Estimates for ideal, clean interfaces

Formula  Method  Remark  Work of separation per unit area [J/m2]
BaZrO₃ (100) [Pm-3m]/ZrCoBi (110) [F-43m] interface  ML-estimated r2SCAN+rVV10  -  1.75
YSi₂ (11-20) [P6/mmm]/ThSiO₄ (100) [I4₁/amd] interface  ML-estimated r2SCAN+rVV10  this method failed a lab check: work of separation  0.73
P-3m1 PtSe2(0001) on P6/mmm ZrB2(0001)  ML-estimated r2SCAN+rVV10  -  2.59
YB₂ (10-11) [P6/mmm]/Pm (0001) [P6₃/mmc] interface  ML-estimated r2SCAN+rVV10  -  2.43